A fitted model's guesses for possibly hypothetical materials:

P63/m PrBr3(10-10) on I-42d CuAlTe2(110) was studied in ML-r2SCAN+rVV10 with HSE06 band edges (remark: 4f levels left out), where its valence band offset ΔE_v (positive if lower in CuAlTe₂) equals -2.58 eV.
hexagonal Na₃P(0001) on cubic SrO(100) was studied in ML-r2SCAN+rVV10 with HSE06 band edges, where its valence band offset ΔE_v (positive if lower in SrO) equals 2.12 eV.
A-type Nd₂O₃(0001) on rhombohedral NaScO₂(0001), coincidence cell 2 was studied in ML-r2SCAN+rVV10 with HSE06 band edges (remark: 4f levels left out), where its valence band offset ΔE_v (positive if lower in NaScO₂) equals -2.60 eV.
tetragonal CdSiAs₂(101) on zinc-blende AlSb(110) was studied in ML-r2SCAN+rVV10 with HSE06 band edges, where its valence band offset ΔE_v (positive if lower in AlSb) equals -0.11 eV.
trigonal La₂O₃(0001) on tetragonal InGaP₂(100) [zincblende (110)] was studied in ML-r2SCAN+rVV10 with HSE06 band edges, where its valence band offset ΔE_v (positive if lower in InGaP₂) equals -2.40 eV.
Within ML-r2SCAN+rVV10 with HSE06 band edges, P21/m PbTi3O7(100) on F-43m AlP(110) is found to have a valence band offset ΔE_v (positive if lower in AlP) of -1.03 eV.
cubic LiBr(100) on rhombohedral NaErS₂(101̄4), coincidence cell 3 was studied in ML-r2SCAN+rVV10 with HSE06 band edges (remark: 4f levels left out), where its valence band offset ΔE_v (positive if lower in NaErS₂) equals -1.14 eV.
Within ML-r2SCAN+rVV10 with HSE06 band edges, rock-salt KI(100) on tetragonal CuGaS₂(110) is found to have a valence band offset ΔE_v (positive if lower in CuGaS₂) of -1.13 eV.
Within ML-r2SCAN+rVV10 with HSE06 band edges, cubic GeTe(110) on rhombohedral InF₃(101̄4) is found to have a valence band offset ΔE_v (positive if lower in InF₃) of 5.75 eV.
rhombohedral CdCl₂(0001) on rhombohedral CaGa₂As₂(101̄4) was studied in ML-r2SCAN+rVV10 with HSE06 band edges, where its valence band offset ΔE_v (positive if lower in CaGa₂As₂) equals -5.15 eV.
Within ML-r2SCAN+rVV10 with HSE06 band edges, orthorhombic Ba₂ZnSb₂(110) on monoclinic Ga₂Se₃(010) is found to have a valence band offset ΔE_v (positive if lower in Ga₂Se₃) of 1.36 eV.
Within ML-r2SCAN+rVV10 with HSE06 band edges, trigonal BeF₂(101̄0) on trigonal BaMg₂Bi₂(101̄1) is found to have a valence band offset ΔE_v (positive if lower in BaMg₂Bi₂) of -7.25 eV.
cubic SrF₂(111) on cubic Si(110) was studied in ML-r2SCAN+rVV10 with HSE06 band edges, where its valence band offset ΔE_v (positive if lower in Si) equals -5.93 eV.
rhombohedral Ba₂PCl(101̄4) on rhombohedral MoS₂(0001) was studied in ML-r2SCAN+rVV10 with HSE06 band edges, where its valence band offset ΔE_v (positive if lower in MoS₂) equals 0.68 eV.
Within ML-r2SCAN+rVV10 with HSE06 band edges, cubic CsF(100) on rhombohedral GaF₃(011̄2) is found to have a valence band offset ΔE_v (positive if lower in GaF₃) of 5.26 eV.
hexagonal WS₂(0001) on cubic BaZrO₃(100) was studied in ML-r2SCAN+rVV10 with HSE06 band edges, where its valence band offset ΔE_v (positive if lower in BaZrO₃) equals 0.97 eV.
trigonal SnS₂(0001) on tetragonal Ba₂ZrO₄(110), coincidence cell 2 was studied in ML-r2SCAN+rVV10 with HSE06 band edges, where its valence band offset ΔE_v (positive if lower in Ba₂ZrO₄) equals -0.78 eV.
tetragonal ZnF₂(110) on trigonal GaAsO₄(0001) was studied in ML-r2SCAN+rVV10 with HSE06 band edges, where its valence band offset ΔE_v (positive if lower in GaAsO₄) equals -0.77 eV.
R-3m CsICl2(01-12) on P-3m1 HfSe2(0001) was studied in ML-r2SCAN+rVV10 with HSE06 band edges, where its valence band offset ΔE_v (positive if lower in HfSe₂) equals -0.90 eV.
Within ML-r2SCAN+rVV10 with HSE06 band edges, β-YSF(0001) on cubic InAs(110) is found to have a valence band offset ΔE_v (positive if lower in InAs) of -1.91 eV.
hexagonal Na₃Sb(0001) on monoclinic Te₂O₅(001) was studied in ML-r2SCAN+rVV10 with HSE06 band edges, where its valence band offset ΔE_v (positive if lower in Te₂O₅) equals 2.89 eV.
Within ML-r2SCAN+rVV10 with HSE06 band edges, R-3m GeSb2Te4(0001) on R-3c CaCO3(0001) is found to have a valence band offset ΔE_v (positive if lower in CaCO₃) of 2.62 eV.
Within ML-r2SCAN+rVV10 with HSE06 band edges, cubic PbTiO₃(100) on half-Heusler DyNiSb(110) (remark: 4f levels left out) is found to have a valence band offset ΔE_v (positive if lower in DyNiSb) of -2.55 eV.
Within ML-r2SCAN+rVV10 with HSE06 band edges, cubic AlP(100) on orthorhombic K₂S₃(010) is found to have a valence band offset ΔE_v (positive if lower in K₂S₃) of 0.20 eV.
Within ML-r2SCAN+rVV10 with HSE06 band edges, P4/nmm BiOBr(001) on F-43m ZnSe(110) is found to have a valence band offset ΔE_v (positive if lower in ZnSe) of -1.79 eV.
cubic ZnSe(110) on cubic ZrOS(100), coincidence cell 2 was studied in ML-r2SCAN+rVV10 with HSE06 band edges, where its valence band offset ΔE_v (positive if lower in ZrOS) equals 0.86 eV.
tetragonal RbAgO(110) on trigonal CaMg₂Sb₂(101̄1), coincidence cell 2 was studied in ML-r2SCAN+rVV10 with HSE06 band edges, where its valence band offset ΔE_v (positive if lower in CaMg₂Sb₂) equals -2.60 eV.
Pm-3m KMgF3(100) on C2/m Y2Si2O7(010) was studied in ML-r2SCAN+rVV10 with HSE06 band edges, where its valence band offset ΔE_v (positive if lower in Y₂Si₂O₇) equals -2.73 eV.
Within ML-r2SCAN+rVV10 with HSE06 band edges, Pbcn Rh2S3(100) on R-3m Cs2O(10-14), fit 2 is found to have a valence band offset ΔE_v (positive if lower in Cs₂O) of 0.06 eV.
Within ML-r2SCAN+rVV10 with HSE06 band edges, tetragonal Sr₂TiO₄(001) on cubic RuS₂(100) is found to have a valence band offset ΔE_v (positive if lower in RuS₂) of 0.40 eV.
Within ML-r2SCAN+rVV10 with HSE06 band edges, rhombohedral InSe(0001) on defect chalcopyrite ZnIn₂Se₄(100) is found to have a valence band offset ΔE_v (positive if lower in ZnIn₂Se₄) of 1.25 eV.
cubic ScNiBi(110) on SiO₂(101) [P4₁2₁2] was studied in ML-r2SCAN+rVV10 with HSE06 band edges, where its valence band offset ΔE_v (positive if lower in SiO₂) equals 4.86 eV.